Learned estimates of DFT results for possibly hypothetical materials (not first-principles results).

Formula	Symmetry	Functional	Hole mass [m_e]
K₂La₂SiGeS₈	#182	ML-r²SCAN+rVV10	2.11